Neural-network predictions (not calculations).

With ML-r2SCAN, we obtain for Pt4Al in Ibam, no. 72 an estimated band gap of 0.00 eV.
With ML-r2SCAN+U, we obtain for Ge and V on each other's sites in V2GeO5 in Fddd (charge: 0) an energy to exchange two nearby atoms of 1.84 eV.
Calculations on the β-Ga0.75Al1.25O3–β-Ga0.5Al1.5O3 heterointerface, coherently strained to (−201)-oriented β-AlIn0.25Ga0.75O3 with an ML model of a dielectric-dependent hybrid + spin-orbit coupling (remark: this method failed a lab check) yield a hole barrier from the first layer into the second of 0.09 eV.
Calculations on Ba(PF6)F in P-1, no. 2 with ML-r2SCAN yield a shear modulus of 12.6 GPa.
Calculations on SnTe2 in R-3m, no. 166 with ML-PBEsol + spin-orbit coupling yield a phonon-limited resistivity at 300 K of 71 μΩ cm.
Calculations on Zr on ZnO(000-1) with ML-r2SCAN with HSE06 band edges (remark: this method failed a lab check) yield an electron barrier of -0.12 eV.
With ML-r2SCAN, we obtain for V2B3 on GaN(000-1) an interface energy of 2.25 J/m².
With ML-DD-RSH-CAM, we obtain for Sb_Ge in Na4GeO4 in P-1, no. 2 (remark: further charges may be stable) a transition level above valence band (+1/0) of 5.33 eV.
Calculations on Nb5Zn5Bi2IrPd3 in P2/m, no. 10 with ML-r2SCAN, quasi-harmonic to first order yield a mean linear thermal expansion at 300 K by r2SCAN of 10.0 10⁻⁶/K.
With ML-HSE06, we obtain for the (1 0 0) surface of Ag2ZnSeBr2 in Cmc21, no. 36 (from the bulk band edges) an ionization energy of 6.56 eV.
Calculations on the amorphous SiO2/HfO2 interface modified by an oxide layer of 75 at.% Ti and 25 at.% Zr on a cation basis with ML-r2SCAN (remark: a learned potential made the glass; this method failed a lab check; the HfO2 is largely crystalline) yield a threshold shift of -0.066 V.
With ML-r2SCAN, we obtain for SrZn2P2 in P-3m1 a static dielectric constant of 16.7.
With ML-r2SCAN, we obtain for AgSrNb2O6F in Immm, no. 71 a static dielectric constant of 47.9.
With ML-r2SCAN, we obtain for amorphous Al78As22 oxynitride with 24% N (remark: a learned potential made the glass) a formation energy of -2.42 eV/atom.
With ML-HSE06, we obtain for La5As4Se in Immm, no. 71 an estimated band gap of 0.00 eV.
With ML-r2SCAN+rVV10 with HSE06 band edges, we obtain for rhombohedral BiI3(01-12) on a monoclinic La2Si2O7(001) substrate, lattice match 2 a valence offset (film less substrate) of 1.52 eV.